Predictions of a model fitted to DFT for possibly hypothetical materials:

Ca₈Cr₃N₈ (space group C2/m) was studied in ML-r2SCAN meta-GGA, where its bulk modulus B0 equals 80 GPa. ZnPtF₆ (space group R-3) was studied in ML-r2SCAN meta-GGA, where its static k value equals 5.5. Within ML-r²SCAN with HSE06 band edges, iodine on the oxygen site (IO) in β-TeO₃ (remark: further charges may be stable) is found to have an ε(1+/0) − Ev of 2.8 eV. Within ML-r²SCANh, Zn₃Se₂O (space group Cc) is found to have a ΔEf of -1.1 eV/atom.